Rough figures, taken from calculations and perturbed at random.

At the approximate r2SCAN level, the segregation energy (from the interior of Ge) for substitutional Zn on Ge or Si sites at the Ge/Si(001) interface (0.84 x 10^14 cm^-2) is about 0.18 eV.
For the La₃TaO₇ (110) (Cmcm)/CaIn₂P₂ (0001) (P6₃/mmc) interface, the conduction offset (film less substrate) at the approximate r2SCAN+rVV10 with HSE06 band edges level of theory is about 1.97 eV.
We consider Ni hopping between interstitial positions in orthorhombic yttrium fluoride (+2 charge state, unpaired electrons: 2), for which the approximate HSE06 migration barrier (along [0 1 0]) is about 1.79 eV.
The approximate r2SCAN (VASP, relaxed) functional places the segregation energy from the bulk for Ga for Si in plane 1 (site 2, with 3 Co and 4 Si as neighbours) at a contact of amorphous Co0.50Si0.50 on Si, sample 1 at about -0.75 eV.
The approximate HSE06 number for the migration barrier (in all three dimensions) of S hopping between interstitial positions in corundum alumina (-2 charge state) is about 2.26 eV.
Within approximate HSE06, the metastable transition level below conduction band (-1/-2) for a vacancy of Si next to interstitial H in β-Si3N4 (P63/m) (remark: the host may rearrange around v_Si–H_i(-1)) comes to 2.96 eV.
[approximate HSE06+SOC] The hole barrier from the first layer into the second for Hg0.25Cd0.6875Mg0.0625Se0.4375Te0.5625/Zn0.4375Cd0.5625S0.5625Se0.0625Te0.375 on GaSb(001) is 0.01 eV.
Evaluating the hole barrier from the first layer into the second for the In₀.₃₁₂₅Ga₀.₆₈₇₅P/GaP₀.₅₆₂₅Sb₀.₄₃₇₅ interface, (001) orientation, at the in-plane lattice constant of GaAs with approximate HSE06+SOC gives -0.63 eV.
The approximate PBE0 result for the binding energy (positive if they attract) (Li_Be(-1) + H_i(+1) → Li_Be–H_i(0)) of Li on Be's site next to interstitial H in wurtzite BeO (P63mc) is 0.96 eV.
For GaSe/GeBi₂Te₄ bilayer, we find the approximate r2SCAN+rVV10 with HSE06 band edges electron barrier from the lower sheet into the upper to be about 1.6 eV.
